The following values are all machine-learning estimates of the named functional's results, rather than calculations or measurements. Some random noise has been added.

We report the ML-estimated r²SCAN relaxed separation energy per unit area for Ta(110) on rock salt-structured BaO(110) with 4.6e14 atoms/cm² of N where the two meet (remark: not checked against measurements) as 1.7 J/m^2.
Density functional theory with ML-estimated HSE puts the pairing energy (neutral pair from neutral constituents, positive if bound) for a vacancy–Ti defect pair (Vac_O–Ti_i) in hexagonal La2O3 (P-3m1, trigonal) at about 1.5 eV.
At the ML-estimated HSE level, the binding energy (positive if they attract) (between neutral defects) for the complex formed by carbon at an interstitial site and gallium on the aluminum site (C_i–Ga_Al) in rhombohedral lanthanum aluminium oxide (R-3c, #167) is about 0.9 eV.
Entry for the Ce(001)/C40-structured TaSi₂(101̄1) boundary decorated with B impurities at 9.0e14 cm⁻² (remark: not checked against measurements): ML-estimated r²SCAN relaxed adhesion energy (work per area to split the interface, minimized over which surface keeps the impurity) = 2.75 J/m^2.
Based on ML-estimated HSE, the binding energy (neutral defects, positive means attraction) for a Zn–W defect pair (Zn_Y–W_i) in C-type yttria is estimated at 5.62 eV.
Within ML-estimated r²SCAN, the segregation energy (energy change on moving the dopant from inside the semiconductor to its most stable interface site) for the Ti₂Pd₃/SiGe(001) interface with the F_i defect (remark: an idealized interface) comes to about -1.0 eV.
Density functional theory with ML-estimated HSE puts the binding energy (positive if they attract) (between neutral defects) for Mn in an interstitial position neighboring vanadium in an interstitial position in hexagonal BN at 1.6 eV.
ML-estimated HSE predicts the Eb (neutral pair from neutral constituents, energy released on pairing) for the (N_i + H_i) complex in monoclinic hafnium(IV) oxide to be 4.3 eV.
ML-estimated HSE puts the association energy (isolated defects minus complex) for neutral defects for interstitial Hf next to interstitial Nb in diamond cubic Si (Fd-3m) at 1.6 eV.
Here the complex binding energy (neutral pair from neutral constituents, energy cost of separating the pair) for Co in an interstitial position next to a substitutional Ga impurity at the Zr site in baddeleyite (zirconium(IV) oxide) is given by ML-estimated HSE as 4.61 eV.
As for a complex of one vacancy and three Se and one Sn on adjoining lattice sites in diamond cubic Si (Fd-3m), the vacancy-dopant cluster binding energy (amount by which the neutral cluster lies below all its isolated neutral parts) with ML-estimated HSE comes out at about 8.4 eV.
For the pairing energy (neutral defects, energy cost of separating the pair) for a Ga substitutional on Si neighboring a Ni substitutional on Si in sinoite (disilicon dinitride oxide), the ML-estimated HSE value is 1.6 eV.
Applied to a vacancy with one C and three Ga on neighbouring lattice sites in diamond-cubic Ge (Fd-3m), ML-estimated HSE gives the overall cluster binding energy (all species neutral, positive when more stable than the fully separated parts) as about 1.8 eV.
For a single B atom replacing Si at the interface between Re and Si(110) (remark: an idealized interface), we find the ML-estimated r²SCAN interfacial dopant segregation energy to be -1.0 eV.
When the Sb_Si substitutional defect in the interfacial region of Be/Si(110) (remark: an idealized interface) is treated with ML-estimated r²SCAN, the interfacial dopant segregation energy is -0.4 eV.
The relaxed work of separation (cost per unit area of detaching the film, with the impurity on the more favourable face) that ML-estimated r²SCAN assigns to a layer of Cu(111) on a substrate of MnP-structured NiGe(111) with Cr at 9.8 atoms per nm² sandwiched between them (remark: not checked against measurements) is 2.69 J/m^2.
The ML-estimated HSE pairing energy for neutral pair from neutral constituents (> 0 is attractive) for a gold–gold defect pair (Au_Sn–Au_i) in cassiterite (SnO2) is 1.4 eV.
